# Approximate values from a learned model for possibly hypothetical materials (not first-principles results)

compound & method & remark & electron barrier from the first layer into the second [eV] \\
\hline
junction between Ge$_{0.90625}$Si$_{0.09375}$ and Cd$_{0.125}$Zn$_{0.875}$Se, pseudomorphic on Si$_{0.5}$Ge$_{0.5}$(001) & ML-HSE06+SOC & this method failed a lab check & -0.12 \\